Machine-learning estimates for possibly hypothetical materials:

formula; symmetry; system; functional; remark; result
Si0.625Ge0.3125Sn0.0625/Ge heterojunction, coherently strained to (001)-oriented Si0.25Ge0.75; -; -; ML-HSE06 + SOC; this method failed a lab check; conduction band offset ΔE_c (positive if lower in Si0.625Ge0.3125Sn0.0625) 0.3 eV
ZnSr2O3; C2/c, no. 15; neutral zinc vacancy (V_Zn), zinc-rich environment; ML-r2SCAN meta-GGA; -; E_f 5.2 eV